crystal & method & remark & Schottky barrier Φ$_n$ [eV] \\
\hline
K/AlGaN$_2$(0001) Schottky junction & ML-r²SCAN with HSE06 band edges & this method failed a lab check & 0.52 \\